Estimates from a network trained on simulations for possibly hypothetical materials (not simulated directly).

According to ML-DFT-r2SCAN, the (40-1) surface of Nb2SiS4F3 in Cm has a surface energy of 0.21 J/m². At the ML-DFT-r2SCAN level, the (111) surface of ScCu4Hg in F-43m shows a surface energy of 1.54 J/m². According to ML-DFT-r2SCAN, the (10-1) surface of Mg3V8AgRh in P2/m has a surface energy of 1.62 J/m². At the ML-r2SCAN+rVV10 level, the (101) surface of AgHg2ScS4 in I-42m shows a surface energy of 0.45 J/m². At the ML-r2SCAN+rVV10 level, the (210) surface of Zr5TaAs4 in P4/m shows a surface energy of 1.84 J/m². At the ML-DFT-r2SCAN level, the (0001) surface plane of Br₈Mg₃Na₂ in #166 shows a surface energy of 0.13 J/m². According to ML-r2SCAN+rVV10, the (11-1) surface of Ag6TeS2 in C2/c has a surface energy of 0.45 J/m². At the ML-DFT-r2SCAN level, the (110) surface plane of CsFPb₂₆Se₂₆ in #8 shows a surface energy of 0.25 J/m².